Approximate values from a learned model for known or invented materials (not calculations):

Crystal  Method  Remark  Result
In0.9375Al0.0625As0.875Sb0.125/In0.9375Al0.0625As0.625P0.375 on InP(110)  ML-HSE06 + SOC  this method failed a lab check  conduction band offset (In0.9375Al0.0625As0.625P0.375 relative to In0.9375Al0.0625As0.875Sb0.125) 0.13 eV
SiO2 (001) (P41212) on top of WSi2 (101) (I4/mmm)  ML-r2SCAN+rVV10  this method failed a lab check  interface separation energy 2.08 J/m2